# Machine-learning estimates for real and hypothetical materials

When a-C59W29Sb12 (2.087 g/cm3) is calculated with ML-r2SCAN+rVV10 (remark: a learned potential made the glass), the tensile modulus is 155 GPa.
When P63/mmc Ti3Al(0001) on I41/amd Mg2NF(001) is calculated with ML-r2SCAN+rVV10 (remark: this method failed a lab check), the W_sep is 1.7 J/m2.
When R-3m BaTiF6(01-12) on C2/m SrBi2O4(100) is calculated with ML-r2SCAN+rVV10 with HSE06 band edges, the valence band discontinuity ΔEv (positive if higher in the film) is -4.4 eV.
When C22H18O6 [C2, No. 5] is calculated with ML-r2SCAN+rVV10, the hole effective mass is 8 mₑ.